Surrogate-model predictions

ML-HSE06 predicts that the Sn_Al-Sr_Al pair in sapphire (Al2O3) has a binding energy (positive if they attract) (Sn_Al(-1) + Sr_Al(-1) → Sn_Al–Sr_Al(-2)) of -0.09 eV.
surrogate HSE06 gives the Ga_Ge-Zn_Ge pair in diamond-cubic Ge a charge-neutral pair binding energy of -0.11 eV.
surrogate HSE06 predicts that a complex of F at an interstitial site and the Cr interstitial at nearest-neighbour separation in 4H-SiC has a binding energy (positive if they attract) (Fermi level at mid-gap) of 1.06 eV.
ML-predicted HSE06 predicts that Au on Si's site next to interstitial Ni in silicon has an energy gain upon Au_Si(+1) + Ni_i(0) → Au_Si–Ni_i(+1) of 0.64 eV.
surrogate HSE06 gives Re on Zr's site next to Ti on Hf's site in Hf0.5Zr0.5O2 in hafnia's polar orthorhombic form, with Hf and Zr in alternate (001) planes a pair binding energy (Re_Zr(+1) + Ti_Hf(0) → Re_Zr–Ti_Hf(+1)) of 0.12 eV.
ML-HSE06 gives Li on Hf's site next to P on O's site in monoclinic HfO2 a binding energy (positive if they attract) (Li_Hf(-3) + P_O(-1) → Li_Hf–P_O(-4)) of -0.34 eV.
ML-predicted HSE06 gives C on N's site next to La on B's site in h-BN [P63/mmc] a fixed-charge binding energy for C_N(0) + La_B(+1) → C_N–La_B(+1) of 2.05 eV.
estimated HSE06 gives the Ta_Mo substitutional defect adjacent to Ti occupying one Mo site in 2H-MoS2 [P63/mmc] a binding energy evaluated at the conduction band's bottom of -1.01 eV.
estimated DFT-HSE06 predicts that an interstitial vanadium atom neighboring magnesium at the silicon position in quartz (silicon(IV) oxide) [P3221] has a binding energy Eb (energy released on pairing) for Mg_{Si}^× + vanadium_{i}^•• ⇌ (Mg_{Si}-vanadium_{i})^•• of 2.8 eV.
estimated HSE06 gives the 1NN complex of the Cr_i defect with Mn occupying one Mg site in rock-salt MgO an association energy for Mn_Mg(0) + Cr_i(+2) → Mn_Mg–Cr_i(+2) of 0.62 eV.
ML-estimated HSE06 gives As on the Zr sublattice immediately neighbouring the Si-on-Zr substitution in monoclinic ZrO2 a complex binding energy for total charge +2 of 0.54 eV.
estimated HSE06 predicts that the nearest-neighbour pair of one Na atom in an interstitial position and one P atom in place of a host C atom in cubic diamond (C) has a binding energy with the Fermi level at the conduction band's bottom of 1.75 eV.
estimated HSE06 gives Cl occupying one N site paired with Fe at an interstitial site at nearest-neighbour distance in wurtzite AlN [P63mc] a stabilization energy of the pair in Cl_N(+2) + Fe_i(0) → Cl_N–Fe_i(+2) of 0.21 eV.
ML-HSE06 predicts that the 1NN complex of interstitial H with Be occupying one Ga site in wurtzite GaN has a binding energy with pair and constituents neutral of 4.43 eV.
surrogate HSE06 gives a nearest-neighbor pair of a Zr_Zn substitution and Al on the Zn site in wurtzite ZnO [P63mc] a complex binding energy with E_F at the conduction band's bottom of -0.87 eV.
ML-predicted HSE06 gives a complex of substitutional In on the Hf sublattice and In on the Si site in hafnon (HfSiO4) a binding energy (positive if they attract) (In_Hf(0) + In_Si(+1) → In_Hf–In_Si(+1)) of 0.58 eV.
surrogate HSE06 gives O at a site normally held by Sc in the first coordination shell of the Cl_i defect in bixbyite Sc2O3 a binding energy for O_Sc(-2) + Cl_i(-1) → O_Sc–Cl_i(-3) of 2.22 eV.
ML-estimated HSE06 predicts that the first-neighbour pair formed by interstitial Mn and Ga on the O sublattice in A-La2O3 has a pair binding energy for a Fermi level at the conduction band's bottom of 0.39 eV.
surrogate HSE06 predicts that an extra, interstitial H atom beside a Re atom occupying a Ti site in anatase TiO2 [I41/amd] has a binding energy (attraction positive) for Re_Ti(+3) + H_i(+1) → Re_Ti–H_i(+4) of -0.21 eV.
ML-HSE06 predicts that Ca occupying one Ga site immediately neighbouring B at a site normally held by Ga in β-Ga2O3 has a binding energy (positive if they attract) (B_Ga(+1) + Ca_Ga(0) → B_Ga–Ca_Ga(+1)) of 0.98 eV.
surrogate HSE06 gives interstitial Li and the Na-on-Ga substitution on neighbouring sites in zinc-blende GaAs [F-43m] a Fermi-level-dependent binding energy at the valence band's top of 0.47 eV.
ML-estimated HSE06 predicts that one H atom in an interstitial position and an extra Cl atom between lattice sites on neighbouring sites in bixbyite In2O3 [Ia-3] has a binding energy when E_F lies at mid-gap of -0.1 eV.
estimated HSE06 gives a Zn atom occupying a Si site beside substitutional C on the N sublattice in β-Si3N4 a binding energy of the pair in charge state -3 of -1.77 eV.
ML-estimated HSE06 predicts that a complex of a Nb atom occupying a Zn site and a Nb_Zn substitution in InGaZnO4 [P2/m] (an ordered alloy) has a complex binding energy with E_F at mid-gap of -1.89 eV.